AlAu4Cu [P3m1] by ML-r2SCAN → hyperbolic bandwidth 0.000 eV
Ga6La6Ca [Immm] by ML-r2SCAN → hyperbolic bandwidth 0.000 eV
AuSn6Cu3In4 [P-6m2] by ML-r2SCAN → hyperbolic bandwidth 0.000 eV
InGa2Hf2 [Cm] by ML-r2SCAN → hyperbolic bandwidth 0.000 eV
Ba2Zn6Fe3Sb3Pd4 [I-4m2] by ML-r2SCAN → hyperbolic bandwidth 0.000 eV
ZnLa6Cu5 [Immm] by ML-r2SCAN → hyperbolic bandwidth 0.000 eV
P3Pd3Pt3S14 [C2/c] by ML-r2SCAN+rVV10 → hyperbolic bandwidth 0.004 eV
Se2RhPt [I-4m2] by ML-r2SCAN → hyperbolic bandwidth 0.001 eV
Ba3LaB24 [P4/mmm] by ML-r2SCAN → hyperbolic bandwidth 0.160 eV
Rh2NbTi3 [Cmmm] by ML-r2SCAN → hyperbolic bandwidth 0.000 eV
In3Zn4Mn2ErSr2 [Cmcm] by ML-r2SCAN → hyperbolic bandwidth 0.000 eV
Be4Cu4Sc3 [Immm] by ML-r2SCAN → hyperbolic bandwidth 0.000 eV
Y3Ga [P63/mmc] by ML-r2SCAN → hyperbolic bandwidth 0.000 eV
Ni2TiTh2 [Immm] by ML-r2SCAN → hyperbolic bandwidth 0.000 eV
Pd3B [Pnma] by ML-r2SCAN → hyperbolic bandwidth 0.000 eV
In2RuSc6 [Pmmn] by ML-r2SCAN → hyperbolic bandwidth 0.000 eV
Pt7Ir2La3 [R-3m] by ML-r2SCAN → hyperbolic bandwidth 0.000 eV
Al2Li3 [R-3m] by ML-r2SCAN → hyperbolic bandwidth 0.001 eV
Sr2AgAu5 [Pbam] by ML-r2SCAN → hyperbolic bandwidth 0.000 eV
Al2InLa3 [P-3m1] by ML-r2SCAN → hyperbolic bandwidth 0.000 eV
AgFe4ZnAl6 [C2] by ML-r2SCAN → hyperbolic bandwidth 0.000 eV
GaAu2Nb2 [Cmmm] by ML-r2SCAN → hyperbolic bandwidth 0.000 eV
RuNiBaAs2 [I-4m2] by ML-r2SCAN → hyperbolic bandwidth 0.000 eV
PrIrPBa [P4/nmm] by ML-r2SCAN → hyperbolic bandwidth 0.000 eV